- Y5Si3 contact to β-Ga2O3(001): ML-r²SCAN with HSE06 band edges (remark: this method failed a lab check) ΦBn -0.09 eV
- orthorhombic intermetallic MoCoPd in Pmmn, neutral V_{Co}, Co-rich conditions: ML-r²SCAN ΔEf 1.82 eV
- VSn2 on GaAs(001): ML-r²SCAN with HSE06 band edges (remark: this method failed a lab check) ΦBn 0.78 eV
- MgSnSb2 in I-42d, V on Sn's site, in the growth that favours it most: ML-r²SCAN+rVV10 with HSE06 band edges (remark: further charges may be stable) formation energy (EF = Eg/2) 1.51 eV
- 52ZnO-39SrO-9SnO2 glass (mol%): ML-r²SCAN+rVV10 (remark: a learned potential made the glass) per-atom formation energy -2.16 eV/atom
- LaPd3 on CdS(0001): ML-r²SCAN with HSE06 band edges (remark: this method failed a lab check) ΦBn -0.26 eV
- Au3Sb in P63/mmc: ML-r²SCAN heat of formation 0.10 eV/atom
- orthorhombic rubidium gold protactinium telluride (RbAuPaTe3) in Cmcm, (010) surface: ML-r²SCAN+rVV10 surface energy γ 0.34 J m⁻²
- monoclinic Ho2MgGeBi2O9 in P21/c: ML-r²SCAN+rVV10, quasi-harmonic to first order mean linear thermal expansion coefficient at 300 K from r2SCAN 7.8 ×10⁻⁶ K⁻¹
- (001)-oriented monoclinic Ag2TaSbO6 surface in P21/c: an ML model of the study of adsorption in HSE06 (starting from r²SCAN's structures) OH adsorption energy (HSE06) 1.32 eV
- hexagonal holmium(0001)/orthorhombic barium titanate (100): ML-r²SCAN+rVV10 with HSE06 band edges (remark: this method failed a lab check; 4f levels left out) ΦBn 0.17 eV
- monoclinic ordered Ba1.5Sr0.5InSnSe5 in P21/m: ML-r²SCAN+rVV10 heat of formation -1.39 eV/atom
- 2L-LiFeI4: ML-r²SCAN+rVV10 (remark: this method failed a lab check) work of adhesion 0.206 J m⁻²
- trigonal strontium magnesium ruthenium oxide (Sr3MgRu2O9) in P-3m1, (10-10) surface: ML-PBEsol ionization energy 4.12 eV
- Si42Sb18Te40 glass: an ML model of a learned potential mass density 4.59 g/cm³
- monoclinic ZnTiNi(GeO4)3 in Cc: ML-r²SCAN+U hole mass 4.2 m₀